Estimated by a model fitted to DFT

Pd₃S (111) grown on cubic GaN (110) / ML-predicted r²SCAN+rVV10 (remark: this method failed a lab check: work of separation) / work of separation W_sep 2 J/m²